Compound & Symmetry & System & Theory & Remark & Result \\
\hline
tetragonal MoTa$_2$Ba$_4$O$_{12}$ & I4/mmm & at 300 K & ML-r2SCAN & - & κ$_L$ (isotopically pure) 3.8 W/(m K) \\
rhombohedral GaYB$_2$O$_6$(10$\bar{1}$4) slab & R$\bar{3}$ & - & ML-r2SCAN & - & E$_{vac}$ − E$_{VBM}$ 6.90 eV \\
P42/mnm SnO2(100) on Fm-3m CaS(100) & - & - & ML-r²SCAN+rVV10 with HSE06 band edges & - & band offset VBM(SnO$_2$) − VBM(CaS) -2.33 eV \\
silicon tungsten gallium zirconium oxide glass (W/(Si+W+Ga+Zr) = 0.25, Ga/(Si+W+Ga+Zr) = 0.06, Zr/(Si+W+Ga+Zr) = 0.05) & - & - & ML-r²SCAN with HSE06's shift & a learned potential made the glass; this method failed a lab check & estimated Tauc gap 4.53 eV \\
cubic Pd$_2$Hg$_3$CuF$_{16}$ & P2$_1$3 & - & ML-r2SCAN & - & bulk modulus 49.3 GPa \\
monoclinic TiNiAc$_2$Se$_6$ & P2$_1$/m & - & ML-r²SCAN+rVV10 & - & formation energy per atom -1.63 eV atom⁻¹ \\
orthorhombic Ga$_3$Si$_{10}$P$_3$ & Pmm2 & - & ML-r²SCAN+rVV10 & - & shear modulus G 63 GPa \\
monoclinic PrTl$_5$S$_4$ & C2/m & - & ML-HSEsol & - & optical dielectric constant 8.5 \\